Machine-learning estimates, not calculations

{"compound": "film of fluorite-type PtIn2 (111) on hexagonal Si3N4 (0001)", "method": "ML-predicted r²SCAN+rVV10", "remark": "this method failed a lab check: work of separation", "work of separation W_sep [J m⁻²]": 2}
{"compound": "film of cubic ScSb (100) on scheelite-type SrZnF4 (001)", "method": "ML-predicted r²SCAN+rVV10", "remark": "this method failed a lab check: work of separation", "work of separation W_sep [J m⁻²]": 0.88}
{"compound": "film of tetragonal SnO (001) on antifluorite K2S (111)", "method": "ML-predicted r²SCAN+rVV10", "work of separation W_sep [J m⁻²]": 0.19}
{"compound": "film of hexagonal Ti (0001) on tetragonal Ta5Si3 (110)", "method": "ML-predicted r²SCAN+rVV10", "work of separation W_sep [J m⁻²]": 5.09}